Learned estimates of DFT results for possibly hypothetical materials (not simulated directly).

Er2Mg3Zn8Ge4Ir5 (space group I-4m2, tetragonal) was studied in ML-r2SCAN, where its elastic anisotropy index Aᵁ equals 0.25.
Within ML-r2SCAN, PdSn2NiCu2Mg3Se12 (space group P1, triclinic) is found to have an elastic anisotropy index Aᵁ of 1.5.
Within ML-r2SCAN, ScMgDy (space group P63mc, hexagonal) is found to have an elastic anisotropy index Aᵁ of 0.5.
Ga3Sr3Si2SbO14 (space group P321, trigonal) was studied in ML-r2SCAN, where its elastic anisotropy index Aᵁ equals 0.18.
Au4SrCa3 (space group P4/mmm, tetragonal) was studied in ML-r2SCAN, where its elastic anisotropy index Aᵁ equals 0.06.
Ir4Cu4Ga2Sm2BaS15 (space group P21/m, monoclinic) was studied in ML-r2SCAN, where its elastic anisotropy index Aᵁ equals 0.23.
Zr2HfCe3CaN5 (space group P21/m, monoclinic) was studied in ML-r2SCAN, where its elastic anisotropy index Aᵁ equals 0.6.
Within ML-r2SCAN, PdLaYGe2 (space group I4/mmm, tetragonal) is found to have an elastic anisotropy index Aᵁ of 0.18.